Read every value below as a machine-learned estimate of what the stated method would give, not as a calculation or measurement. Some random noise has been added.

Going by estimated r2SCAN, the segregation energy (dopant energy at the best interface site minus that inside the semiconductor) for an interstitial platinum atom at the boundary between Ge (110) and a film of NiSi (remark: an idealized interface) should be about -2.0 eV.
If estimated r2SCAN is used for sulfur substituting for Si at the boundary between Si (110) and a film of La (remark: an idealized interface), the resulting solute segregation energy (energy with the dopant at its preferred interface site less that with it in the semiconductor) is about -4.8 eV.
Density functional theory with estimated r2SCAN puts the interfacial segregation energy (energy at the preferred interface site, taking the semiconductor interior as zero) for the nitrogen interstitial at the interface of YNi on Ge (110) (remark: an idealized interface) at -3.4 eV.
Estimated segregation energy (best interface site versus semiconductor bulk, negative values favour pile-up) for the C_Si substitutional defect at an interface site in the Sn (white tin)/Si (111) stack (remark: an idealized interface) (estimated r2SCAN): -0.3 eV.
The short answer is that the estimated r2SCAN interfacial dopant segregation energy for the Zr₅Ge₃/Ge (110) interface with the iron interstitial (remark: an idealized interface) is about -3.10 eV.
The value we adopt for the estimated r2SCAN segregation energy (negative when the best interface site is more stable than a site inside the semiconductor) of cobalt at an interstitial site at the buried interface of Nb₆C₅ (relaxed from COD 1536531)-covered Si (111) (remark: an idealized interface) is -2.3 eV.
System: aluminum at a site normally held by Si at the junction of Y₂O₃ and Si (001) (remark: an idealized interface; a learned potential made the glass); functional: estimated r2SCAN; segregation energy per dopant atom: about -0.9 eV.
For antimony on a host lattice site located at the SiGe (001)/Sc boundary (remark: an idealized interface), we find the estimated r2SCAN dopant segregation energy (positive if the dopant prefers the semiconductor interior to every interface site) to be -0.71 eV.
